# Surrogate-model predictions

Formula & Symmetry & System & Functional & Remark & Result \\
\hline
scandium cobalt germanide (Sc15CoGe32) & Cm, No. 8 & (100) surface & ML-r2SCAN meta-GGA & - & work function Φ 4.2 eV \\
silver cobalt oxide (AgCoO2) & R-3m, No. 166 & at 300 K & ML-r2SCAN+U & - & isotope-pure lattice thermal conductivity (LTC) 86 W/m-K \\
Ca4Sn6SbP8N & P6_3/mmc, No. 194 & - & ML-r2SCAN meta-GGA & - & estimated Eg 0.4 eV \\
AgNbO3/CaZrO3 heterojunction (substrate: SrTiO3(001)) & - & - & an ML model of a dielectric-dependent hybrid + SOC & this method failed a lab check & electron barrier from AgNbO3 into CaZrO3 2.8 eV \\
strontium (Sr) & P6_3/mmc, No. 194 & isolated Te impurity & ML-r2SCAN meta-GGA & - & solution energy relative to the elemental solute -2.5 eV \\
potassium nickel vanadium oxide (KNiVO4) & Pnma, No. 62 & substitutional Os on the O site & ML-HSE06 hybrid DFT & further charges may be stable & (0/+) charge transition level above the VBM 2.5 eV \\
Fr7RbSe8O16F8 & P2_1, No. 4 & - & ML-r2SCAN meta-GGA & - & valence-band hole effective mass 16 m₀ \\
β-Ga0.75Al1.25O3/β-Ga2O3 heterojunction (substrate: β-Al0.5In0.25Ga1.25O3(−201)) & - & - & an ML model of a dielectric-dependent hybrid + SOC & this method failed a lab check & hole barrier from β-Al1.25Ga0.75O3 into β-Ga2O3 -0.3 eV \\
NaGd(CN2)2 & P2_1/m, No. 11 & - & ML-r2SCAN meta-GGA & - & valence-band hole effective mass 1.7 m₀ \\
stack with Al oxide between amorphous SiO2 and amorphous HfO2 & - & - & ML-r2SCAN meta-GGA & a learned potential made the glass; this method failed a lab check; the HfO2 is largely crystalline & threshold voltage shift ΔVth 0.20 V \\
LiAlBrS & Cc, No. 9 & vacant Li site & ML-r2SCAN with HSE06 band edges & further charges may be stable & (−/0) charge transition level above the VBM 1.1 eV \\
film of a-Al0.5La0.5O1.29N0.14 on 4H-SiC & - & - & ML-r2SCAN with hybrid band edges & a learned potential made the glass; this method failed a lab check & ΔEc (barrier for electrons) 0.7 eV \\